Machine-learning estimates, not calculations

3C-GaP, Y substituting for Ga adjacent to a single P vacancy
functional: estimated HSE06
fixed-charge binding energy for Y_Ga(0) + v_P(-1) → Y_Ga–v_P(-1): 0.94 eV

2H-AlN, Mn_Al-V_N pair
functional: ML-HSE06
stabilization energy of the pair in Mn_Al(-1) + v_N(0) → Mn_Al–v_N(-1): 1.42 eV